Estimates for ideal, clean interfaces

* cubic Ni<sub>3</sub>Ge(110)/cubic Bi<sub>4</sub>Si<sub>3</sub>O<sub>12</sub>(110) junction: estimated r2SCAN+rVV10 (remark: this method failed a lab check: work of separation) work of separation per unit area 1.5 J m-2
* Sc(0001) on TiN(001) (rock salt structure): estimated r2SCAN+rVV10 (remark: this method has passed no lab check, and failed one on pairs that react) interface separation energy 2.58 J m-2